A fitted model's guesses for known or invented materials (not calculations)

[ML-DFT (r2SCAN)] In₄As₃Sb [P-43m], (1 0 0) face: adsorption energy of CO by r2SCAN = -0.2 eV
[ML-RPBE] La₂CoPtAu₂ [C2/m], (0 0 1) face: adsorption energy of Cl by RPBE = -2.0 eV
[ML-RPBE] Y₆Zr₆N₁₁ [C2/m], (0 1 0) face: adsorption energy of C by RPBE = 2.2 eV
[ML-DFT (r2SCAN)] YC₇ [C2/m], (1 1 1) face: adsorption energy of S by r2SCAN = -1.4 eV
[ML-RPBE] Fe₇RhGe₁₂ [P-4], (1 0 2) face: adsorption energy of S by RPBE = -0.9 eV
[ML-RPBE] Ti₄Cr₄Si₇ [I4/mmm], (1 0 0) face: adsorption energy of N by RPBE = -2.2 eV
[an ML model of the study of adsorption in HSE06+D4 (starting from r²SCAN's structures)] RhBO3 [P6322], (0001) surface: adsorption energy of F by HSE06+D4 = -0.1 eV
[ML-RPBE] La₃RuN₅ [I4/mcm], (3 1 2) face: adsorption energy of H by RPBE = -0.8 eV
[ML-RPBE] Y6C2Bi3 [I4/mmm], (001) surface: adsorption energy of OH by RPBE = -1.1 eV
[ML-BEEF-vdW, on RPBE's structures] Zr₂Sc₁₀TaB₁₃C₆ [C2/c], (1 1 -1) face: adsorption energy of H by BEEF-vdW = -1.0 eV
[ML-RPBE] Ni₄PtZn₁₂ [Im-3], (1 1 0) face: adsorption energy of OH by RPBE = -0.1 eV
[ML-RPBE] SrAg₂Au₃ [P6/mmm], (0001) face: adsorption energy of N by RPBE = 1.9 eV
[ML-RPBE] SiSc₂O₄ [C2/m], (2 0 -1) face: adsorption energy of N by RPBE = -0.2 eV
[an ML model of the study of adsorption in HSE06 (starting from r²SCAN's structures)] Hg₂VO₄ [P2₁/c], (1 0 0) face: adsorption energy of OH by HSE06 = 2.1 eV
[ML-DFT (r2SCAN)] Ta₃Nb₂VIr₃O₂₁ [C2/m], (1 0 -1) face: adsorption energy of C by r2SCAN = 2.9 eV
[an ML model of the study of adsorption in HSE06+D4 (starting from r²SCAN's structures)] Mg₃Mn₂N₄ [P-3m1], (01-13) face: adsorption energy of Cl by HSE06+D4 = -1.6 eV